Surrogate-model predictions

| Formula | Method | Remark | Work of separation W_sep [J/m^2] |
|---|---|---|---|
| Fe₃C (110)/Ac (111) | ML-estimated r2SCAN+rVV10 | - | 2.54 |
| Pt₂Si₃ (0001)/Rb₂SnCl₆ (111) | ML-estimated r2SCAN+rVV10 | this method failed a lab check: work of separation | 0.45 |
| Nb₂GaC (0001)/TiSb₂ (101) | ML-estimated r2SCAN+rVV10 | - | 3.52 |
| PtTe (0001)/Nb₂₁S₈ (110) | ML-estimated r2SCAN+rVV10 | - | 2.35 |
| CoPt (001)/Cu₂ZnGeS₄ (001) | ML-estimated r2SCAN+rVV10 | this method failed a lab check: work of separation | 2.36 |
| Nb₅Ge₃ (110)/BaAg₅ (0001) | ML-estimated r2SCAN+rVV10 | - | 2.38 |
| Pt3Sn(111) on W2B(101) (CuAl2 structure) | ML-estimated r2SCAN+rVV10 | this method has passed no lab check, and failed one on pairs that react | 4.18 |
| Nb₆C₅ (021)/NbAu₂ (112̄0) | ML-estimated r2SCAN+rVV10 | - | 3.22 |
| Zr₃GeO₈ (001)/Ba₂HfS₄ (001) | ML-estimated r2SCAN+rVV10 | - | 0.82 |
| TiTe₂ (0001)/Er (0001) | ML-estimated r2SCAN+rVV10 | - | 2.05 |
| Rh (111)/KMgF₃ (100) | ML-estimated r2SCAN+rVV10 | this method failed a lab check: work of separation | 0.69 |
| V₃B₄ (110)/ZrC (100) | ML-estimated r2SCAN+rVV10 | - | 3.22 |
| P-62m TaN(10-11) on Pmmm KAuO2(001) | ML-estimated r2SCAN+rVV10 | this method failed a lab check: work of separation | 0.39 |
| TaNi₃ (001)/PtTe₂ (0001) | ML-estimated r2SCAN+rVV10 | - | 1.93 |
| MgO (100)/OsP₂ (101) | ML-estimated r2SCAN+rVV10 | - | 0.78 |
| Ccce AuSn4(010) on Pm-3m TiRe(100) | ML-estimated r2SCAN+rVV10 | - | 2.95 |